Machine-learning estimates for real and hypothetical materials.

GaTi<sub>2</sub>Sc<sub>2</sub>Cl<sub>2</sub>F<sub>13</sub> (space group Pnma, no. 62) / ML-r2SCAN / mean atomic volume: 16.7 Å^3/atom
MgCaAs (space group P4/nmm, no. 129) / ML-r²SCAN+rVV10 / ε<sub>2</sub>^inter(3 eV): 10.9
HfU<sub>2</sub>Na<sub>2</sub>O<sub>8</sub>F<sub>2</sub> (space group F-43m, no. 216) / ML-r2SCAN / Poisson's ratio (μ): 0.330
K3Pb2US6 (space group C2/m) / ML-r²SCAN+rVV10 / estimated lowest direct bandgap: 1.47 eV